Approximate values: calculated results with some random noise added.

For the shift of the band offsets (Al0.25Ga0.75N less GaN) for P replacing N at the interface between Al0.25Ga0.75N and the GaN(0001) substrate (2.85×10¹⁴ per cm²), the approximate DFT (r2SCAN) value is about -0.19 eV.
Using approximate DFT (r2SCAN), we find that the upper bound on the migration barrier (in all three dimensions) for Ta(i) migration in gallium nitride (q=+3) (remark: In r2SCAN a form with the displaced host atom further from the guest, or the host further rearranged, lies up to 0.2 eV below the lowest compact form) is about 1.9 eV.
For the hole barrier for TmTl(110) deposited on CaF2(110) (remark: this method failed a lab check: a barrier's change between two metals on one substrate; 4f levels left out), the approximate r2SCAN+rVV10 with HSE06 band edges value is about 8.31 eV.
The approximate DFT (r2SCAN) result for the metastable transition level above valence band (-1/-2) of the Ca–H complex (Ca(Y)–H(i)) in cubic yttrium oxide is 1.6 eV.
For the binding energy (positive if they attract) (between neutral defects) for the Sr–Sr complex (Sr(Hf)–Sr(Hf)) in monoclinic HZO (No. 7, an ordered alloy) (remark: the host may rearrange around Sr_Hf–Sr_Hf(0)), the approximate hybrid DFT (HSE06) value is about 0.49 eV.
The approximate HSE06 (Ansatz, unrelaxed, spin orbit: False) prediction for the segregation energy from the bulk of the tin interstitial at site 1 (4 Ti and 5 Si neighbours) in an amorphous Ti0.50Si0.50 contact layer on silicon (sample 23) is 0.82 eV.
Within approximate r2SCAN (VASP, unrelaxed), the segregation energy from the bulk for Ga for Ge in the film (site 6, with 3 Ti, 1 Ge and 2 Si as neighbours) at a contact of amorphous Ti0.33(Si,Ge)0.67 on Si0.5Ge0.5, sample 3 comes to -0.35 eV.
